{"compound": "FrTi2H2F11", "space_group": "P-1", "method": "ML-r2SCAN shifted to the HSE06 gap", "efficiency of an ideal solar cell 0.5 μm thick by direct absorption [%]": 0.0}